cubic Cs2CoFeF6 in Fm-3m, #225; ML-r2SCAN+U; magnetic moment: 0.007 μB per atom
hexagonal Cu3InCl3F6 in P63/m, #176; ML-r2SCAN with spin–orbit coupling; valence spin splitting coefficient α: 0.0000 eV Å